These calculated values have been blurred a little, so none is exact

At the approximate HSE06 level, a complex of Mg substituting for Al and Y at an Al site in α-Al2O3 shows a position of the 0/-1 level above the VBM of 1.33 eV. According to approximate HSE06, a nearest-neighbor pair of Al in place of one Ga atom and Al substituting for Ga in wurtzite GaN in P63mc has a binding energy (positive if they attract) (between neutral defects) of 0.48 eV. According to approximate HSE06, Ba on Hf's site next to Ti on Hf's site in monoclinic HfO2 in P21/c (remark: the host may rearrange around Ba_Hf–Ti_Hf(0); the host may rearrange around Ba_Hf(0)) has a binding energy for all-neutral constituents of 0.82 eV. According to approximate HSE06, Si migration by the interstitial mechanism in BN in P63/mmc (hexagonal, charge 0, unpaired electrons: 2) has a migration barrier (within the (0 0 1) plane) of 0.03 eV. At the approximate HSE06 level, Pd on Si's site next to interstitial H in diamond cubic Si in Fd-3m shows a transition level below conduction band (0/-1) of 0 eV. According to approximate HSE06, C on O's site next to a vacancy of O in bixbyite In2O3 (remark: C_O–v_O(+8) may not be converged; C_O–v_O(+6) may not be converged; the host may rearrange around C_O–v_O(+8)) has a +8/+6 thermodynamic level (from VBM) of 0.53 eV. At the approximate HSE06 level, the S_O-Na_i complex in alpha-quartz SiO2 in P3221 shows a binding energy for S_O(0) + Na_i(0) → S_O–Na_i(0) of 0.76 eV. According to approximate HSE06, Zn occupying one Ga site in the first coordination shell of a vacancy left by a missing Ga atom in zinc-blende GaAs (remark: Zn_Ga–v_Ga(0) can rearrange into a lower defect; the host may rearrange around Zn_Ga–v_Ga(0); Zn_Ga–v_Ga can rearrange into a lower defect; v_Ga can rearrange into a lower defect) has an association energy for Zn_Ga(-1) + v_Ga(0) + h⁺ → Zn_Ga–v_Ga(0) of 0.19 eV. At the approximate r2SCAN level, mobile interstitial Al [+3] in HfZrO4 in Pc (ordered ferroelectric) shows an energy barrier for diffusion (excluding formation) (along [1 0 0]) of 2.01 eV. At the approximate HSE06 level, the F_O substitutional defect directly beside one O atom in an interstitial position in cubic Y2O3 (remark: the host may rearrange around F_O–O_i(+1); F_O–O_i(-1) has rearranged away from the named sites) shows a transition level for +1/-1 relative to the VBM of 1.12 eV. At the approximate HSE06 level, diffusing Cr interstitials in the +1 charge state in germanium (unpaired electrons: 5) shows an energy barrier for diffusion (excluding formation) (in all three dimensions) of 0.7 eV. According to approximate HSE06, a vacancy of Ga next to a vacancy of O in InGaZnO4 in P2/m (an ordered alloy) has a thermodynamic charge transition level (0/-1) from the valence band of 0.98 eV. At the approximate HSE06 level, Mg on Zr's site next to a vacancy of O in monoclinic ZrO2 in P21/c shows a binding energy of the pair in charge state 0 of 1.72 eV. According to approximate HSE06, a nearest-neighbor pair of interstitial O and Mg substituting for Si in beta-Si3N4 in P63/m (remark: Mg_Si–O_i(+1) can rearrange into a lower defect; Mg_Si–O_i can rearrange into a lower defect) has a complex binding energy, Mg_Si(0) + O_i(+1) → Mg_Si–O_i(+1) of 1.72 eV.